Rough figures, taken from calculations and perturbed at random

Within approximate r2SCAN, the +3 state of B on interstitial sites in HfO2 in Pca21 (polar orthorhombic) is found to have a migration barrier (along [0 0 1]) of 0.47 eV.